trigonal NaCa₆AcSe₂S₆ (P3m1, #156) / ML-r²SCAN+rVV10 shifted to the HSE06 gap / long-wavelength birefringence 0.0262
triclinic Cs₆Mn₉Te₁₂Pb₃Se₄ (P1̄, #2) / ML-r²SCAN+rVV10 shifted to the HSE06 gap / long-wavelength birefringence 0.127
orthorhombic Pb₃CaMnTi₃O₁₂ (Pma2, #28) / ML-r²SCAN+U shifted to the HSE06 gap / long-wavelength birefringence 0.037
orthorhombic K₂Sn₂O₃ (Pmna, #53) / ML-r²SCAN+rVV10 shifted to the HSE06 gap / long-wavelength birefringence 0.085
orthorhombic YBaF₇ (Immm, #71) / ML-r²SCAN+U shifted to the HSE06 gap / long-wavelength birefringence 0.63
La4Hf3O12 (P-1) / ML-r²SCAN shifted to the HSE06 gap / long-wavelength birefringence 0.035
orthorhombic Ba₂WO₄ (Pna2₁, #33) / ML-r²SCAN+U shifted to the HSE06 gap / long-wavelength birefringence 0.120
GeNTe (Cm) / ML-r²SCAN+rVV10 shifted to the HSE06 gap / long-wavelength birefringence 0.59
tetragonal NiWO₄ (I4₁/amd, #141) / ML-r²SCAN shifted to the HSE06 gap / long-wavelength birefringence 0.037
monoclinic AgBiCl₄ (C2/c, #15) / ML-r²SCAN+rVV10 shifted to the HSE06 gap / long-wavelength birefringence 0.070
monoclinic KNaPbO₃ (C2/c, #15) / ML-r²SCAN shifted to the HSE06 gap / long-wavelength birefringence 0.115
rhombohedral Ni₃TiSn₂(AsO₄)₆ (R3, #146) / ML-r²SCAN+U shifted to the HSE06 gap / long-wavelength birefringence 0.0254
triclinic Cs₃Rb₂Ge₅N₅O₅ (P1̄, #2) / ML-r²SCAN+rVV10 shifted to the HSE06 gap / long-wavelength birefringence 0.044
monoclinic Rb₁₄Na₂Pb₃Au₇I₁₅ (P2₁, #4) / ML-r²SCAN+rVV10 shifted to the HSE06 gap / long-wavelength birefringence 0.066
monoclinic Mn₂Ga₄O₉ (C2/c, #15) / ML-r²SCAN+U shifted to the HSE06 gap / long-wavelength birefringence 0.139
tetragonal K₂CdGeS₄ (I4̄2m, #121) / ML-r²SCAN+rVV10 shifted to the HSE06 gap / long-wavelength birefringence 0.158
monoclinic KTl₂OsF₈ (P2/m, #10) / ML-r²SCAN+rVV10 shifted to the HSE06 gap / long-wavelength birefringence 0.127
monoclinic Na₃LaAc₂S₆ (C2/m, #12) / ML-r²SCAN+rVV10 shifted to the HSE06 gap / long-wavelength birefringence 0.100
NaAgPb2Cl6 (R3) / ML-r²SCAN+rVV10 shifted to the HSE06 gap / long-wavelength birefringence 0.0269
stronalsite (Na₂SrAl₄Si₄O₁₆) / ML-r²SCAN shifted to the HSE06 gap / long-wavelength birefringence 0.0063
tetragonal YBiSeS₂ (P4/nmm, #129) / ML-r²SCAN+rVV10 shifted to the HSE06 gap / long-wavelength birefringence 0.77
Fe7Ir10O18Cl8 (P-1) / ML-r²SCAN+U+rVV10 shifted to the HSE06 gap / long-wavelength birefringence 0.173
SrLaCuCoO5 (P4mm) / ML-r²SCAN+U shifted to the HSE06 gap / long-wavelength birefringence 0.248
SbP5AuBrO15 (Pmmm) / ML-r²SCAN+rVV10 shifted to the HSE06 gap / long-wavelength birefringence 0.089